Surrogate-model predictions

We ran estimated HSE06 on a V_Al vacancy paired with the Al vacancy in θ-Al2O3 (remark: shallow levels aren't counted) and found that its ε(+2/+1) above the valence band maximum is 0.39 eV. When Mg at a site normally held by Al next to one N atom in an interstitial position in wurtzite AlN is calculated with ML-estimated HSE06, the neutral complex dissociation energy is 2.57 eV.